Calculated results with some random noise added

Compound & Symmetry & System & Functional & Remark & Transition level above valence band (+3/+1) [eV] \\
\hline
monoclinic hafnium dioxide & P2_1/c & (S_O–In_Hf) defect complex & approximate DFT-HSE06 & a level of In_Hf–S_O may be missing & 1.91 \\